Rough figures, taken from calculations and perturbed at random.

Modelling Ga on Zr's site next to Ta on Zr's site in monoclinic ZrO2 (P21/c) with approximate HSE, one finds that the binding energy (positive means attraction) for (Ga_Zr-Ta_Zr) (q = -1) formed from Ga_Zr (q = -1) + Ta_Zr (q = 0) is -0.07 eV.
In the case of the C_O-Cu_i complex in monoclinic HfO2 (P21/c, #14) (remark: a level of C_O–Cu_i may be missing), the metastable E_c − ε(2+/+) from approximate HSE is 2.76 eV.
As for S migration by the vacancy mechanism in Y3Al5O12 (Ia-3d, garnet, on O's site, paired with a vacancy of O, charge 0) (remark: At the highest saddle the closed shell isn't the lowest electronic state), the upper bound for the barrier height of long-range 3-D migration with approximate r²SCAN comes out at 3.29 eV.
The CBO (SnO2 − ZnS) obtained with approximate r2SCAN+rVV10 with HSE06 band edges for the SnO2(100)/cubic ZnS(110) heterojunction is about -1.81 eV.
The binding energy (positive means attraction) for neutral defects obtained with approximate HSE for the Be_B-V_B complex in cubic AsB is about 0.5 eV.
Approximate r²SCAN | V_Si-mediated O_Si diffusion in Si (q = 0, unpaired electrons: 2) (remark: If the spin changes on the way, to 0 unpaired electrons, the barrier in r2SCAN could be as low as 1.97 eV; If the spin changes on the way, to 0 unpaired electrons, the barrier in HSE06 could be as low as 2.16 eV; In r2SCAN, in the smaller cell, this record's own spin lies at only 1.89 eV at the highest saddle of the path with 0 unpaired electrons) | energy of the highest saddle point for an impurity jump | 2.12 eV
With the approximate HSE functional, the E_c − ε(2+/+) for the P_C-S_C complex in C (Fd-3m, #227) works out to about 3.08 eV.
